A fitted model's guesses for possibly hypothetical materials (not calculations)

## BeMnO2 (No. 152)
ML-r2SCAN+U results
effective mass of holes: 7 m_0

## PbLaAgS3 (P212121)
ML-DFT-r2SCAN results
high-frequency dielectric constant ε∞ (r2SCAN): 8

## TaZn15Mo12HIr3 (No. 1)
ML-DFT-r2SCAN results
mean linear CTE at 300 K: 9 ppm/K

## Sr2Mg4Pd3 (No. 187)
ML-r2SCAN+rVV10 results
formation energy per atom: -0.5 eV atom⁻¹